Crystal, Symmetry, Functional, Estimated E_gap [eV]
cubic La₆ZrAg₂BiSb, "P4̄3m, cubic", ML-DFT-r2SCAN, 0.00
rhombohedral Y₂CO, "R3̄m, rhombohedral", ML-DFT-r2SCAN, 0.07
cubic ScAu₄Ca, "F4̄3m, cubic", ML-DFT-r2SCAN, 0.00
Pu2C3-type Y₂C₃, -, ML-DFT-r2SCAN, 0.00